Predictions of a model fitted to DFT (not first-principles results)

Task: estimate the ML-DFT (r2SCAN) result for intermetallic Ir4Cu3Sn (R-3m, no. 166).
Answer: (ρλ)_max (worst transport axis) 11.0 ×10⁻¹⁶ Ω m²

Q: What does ML-r2SCAN shifted to the HSE06 gap + spin-orbit coupling give for BaCuCl3 (Cmcm)?
A: The lowest photon energy with direct absorption coefficient α_dir ≥ 1 μm⁻¹ is 4.14 eV.